Calculated results with some random noise added

{"compound": "hafnon (HfO4Si)", "system": "(P(Si)–Ti(Hf)) defect complex", "method": "approximate HSE06", "binding energy of the complex (> 0 is attractive) for P(Si) (q = -1) + Ti(Hf) (q = -1) ⇌ (P(Si)-Ti(Hf)) (q = -2) [eV]": 0.25}